Estimated by a model fitted to DFT

## TaAs(103) (I4_1md)/CuInSe2(101) (I-42d)
ML-r²SCAN+rVV10 results
remark: this method failed a lab check: work of separation
interface separation energy: 0.9 J m⁻²

## Pt3Sn(111) on top of aluminium diboride-type YB2(10−11)
ML-r²SCAN+rVV10 results
remark: this method has passed no lab check, and failed one on pairs that react
work of interfacial separation per unit area: 3.2 J m⁻²

## Li(111) (Im-3m)/TiS3(001) (P2_1/m)
ML-r²SCAN+rVV10 results
remark: this method failed a lab check: work of separation
interface separation energy: 1.9 J m⁻²

## Pb3O4(110) (Pbam)/Bi2Se3(0001) (R-3m)
ML-r²SCAN+rVV10 results
interface separation energy: 0.3 J m⁻²